Surrogate-model predictions

crystal; symmetry; system; method; remark; result
GaN; -; O–K defect pair (O_N–K_Ga); ML-HSE06; shallow levels aren't counted; transition level above valence band (+1/0) 0.64 eV
monoclinic HfO2; P2_1/c; La–Ba defect pair (La_Hf–Ba_Hf); estimated HSE06; shallow levels aren't counted; transition level above valence band (-1/-3) 1.86 eV
rutile GeO2; -; S–P defect pair (S_O–P_Ge); ML-HSE06; shallow levels aren't counted; transition level above valence band (+1/-1) 3.48 eV
hafnon (HfO4Si); -; Cu–S defect pair (Cu_i–S_O); surrogate HSE06; shallow levels aren't counted; transition level above valence band (+4/+3) 0.65 eV